bcc Co, dilute Li impurity by ML-r2SCAN -> dissolution energy from the elemental solute 0.9 eV
Pb2HgS2Cl2 [C2/m] by ML-r2SCAN+rVV10 -> effective mass of a hole (m*_h) 1.0 mₑ